Machine-learning estimates for known or invented materials:

Within ML-HSE06 hybrid DFT, CuNdSrS3 [Pnma] (remark: 4f levels left out) is found to have an estimated energy band gap of 2.00 eV.

the hexagonal MoTe2(0001)/In4Sn3O12(01-1) heterojunction was studied in ML-r²SCAN+rVV10 with HSE06 band edges, where its valence-band edge of MoTe2 above that of In4Sn3O12 equals 2.44 eV.

SnAg4Te5 [I-4] was studied in ML-r²SCAN+rVV10, where its estimated energy band gap equals 0.00 eV.

Within an ML model of a dielectric-dependent hybrid + spin-orbit coupling, PbTiO3/K0.5Na0.5SbO3 on AgNbO3(001) (remark: this method failed a lab check) is found to have a valence-band edge of PbTiO3 above that of K0.5Na0.5SbO3 of 1.74 eV.